Within ML-r2SCAN, CuAl on O-terminated diamond(111) is found to have a specific interfacial energy of -5.7 J/m2. Al3ZrSc5 [P63/mcm] was studied in ML-r2SCAN, where its K0 equals 78 GPa. Within ML-HSE06 + SOC, a Ge0.90625Si0.09375/In0.3125Ga0.6875As0.3125P0.6875 heterostructure on Si0.25Ge0.75(110) (remark: this method failed a lab check) is found to have a valence-band edge of the first layer above that of the second layer of 0.7 eV. Within ML-r2SCAN+D3, amorphous Ge25Si6Te30Se39 (remark: a learned potential made the glass) is found to have a ΔE_form of -0.1 eV/atom. Rb4Ba2SiGeTe8 [I-42m] was studied in ML-r2SCAN+rVV10, where its formation energy equals -1.1 eV/atom. Within ML-r2SCAN, a neutral O vacancy in Ca3Bi2Ge4O14 [C2] (O-rich) is found to have a ΔEf of 3.1 eV. ZnHfLa2 [P21/m] was studied in ML-r2SCAN, where its ħω_p equals 2.6 eV. Within ML-r2SCAN, the (24-1) facet of Ge3As2Te6 [Cm] is found to have a surface energy γ of 0.2 J/m2. MgMnZnSb2F17 [C2/m] was studied in ML-r2SCAN+U+rVV10, where its effective mass of electrons equals 8 m0. Within ML-r2SCAN+U, Ta2TbNa3O6 [C2/m] is found to have a mh* of 1.2 m0. Within ML-r2SCAN, La2O2Te [I4/mmm] is found to have an εs of 22. Within ML-r2SCAN, the (010) facet of H6Ta2O7 [P-1] is found to have an ionization potential (IP) of 6.8 eV.